crystal & space group & functional & optical birefringence \\
\hline
orthorhombic FeZnOSe & Cmc2_1 & ML-r2SCAN and HSE06 & 0.121 \\